Estimates, from a fitted model

# ML-estimated refractive index; ML-estimated band gap [electron-volts]; ML-estimated thermal conductivity [W/(m K)]; ML-estimated volume per atom [Å³]
Zn0.986Te0.7097Se0.0453Bi0.259: 3.2, 1.06, 3.09, 28.2
Ni2SeO5: 1.9, 3.43, 5.9, 11.15
EuMnIrO6: 2.6, 0.61, 5.5, 11.94
BeZn3Ge4As8: 3.6, 1.23, 6.8, 21.8
Ca0.14Pb0.86SnO3: 2.3, 3.35, 2.31, 13.58
Ca2BBrO3: 1.7, 5.95, 3.28, 15.95
Ta2CuBiO7F: 2.2, 2.41, 1.73, 12.62
K6RbNi3BF16: 1.4, 5.18, 1.53, 14.85
Sr2GeO4: 1.8, 5.08, 2.61, 15.02
SrAl2Ge2O8: 1.6, 5.65, 2.69, 14.34
Sr3Bi2Ge3O12: 1.9, 3.43, 1.47, 15.34
AsCSe2Br2Cl5O: 2.0, 2.41, 0.70, 26.7
Ca2Te3H2O12: 1.8, 3.74, 2.37, 12.01
LaPrTe3: 3.4, 0.87, 0.95, 33.0
(CH4)2CuCl4: 1.6, 3.15, 1.24, 12.91
CaSn(LaO3)2: 2.0, 4.41, 2.94, 14.29
BaCuFe0.92Ir0.08NdO5.08: 2.4, 1.53, 3.82, 13.03
La2Gd4O9: 2.0, 5.43, 2.10, 15.72